Estimates, from a fitted model

ML-estimated Debye temperature [kelvins]
Pnma Ni3Rh is 423
NaH4C3S3N3O is 251
P21/m K0.003Na0.047ZrTe3 is 181
ZrP1.3S0.7 is 444
Cr2F is 426
KIn4 is 164
Al65Pt23Se12 is 333
NiPd6 is 293
MgGaCu2 is 320
Eu0.29Y0.71Pd3S4 is 264
LuV6Pb6 is 277
CaCr2As2 is 274
LiVP2 is 404
Sb2PtSe4S is 187
YAg4B4 is 360
BaScP is 267